Rough figures, taken from calculations and perturbed at random

Calculations on Ca in place of one Hf atom next to a Sc atom occupying a Hf site in monoclinic HfO2 (P21/c) with approximate HSE06 yield an equilibrium binding energy at mid-gap of -0.04 eV.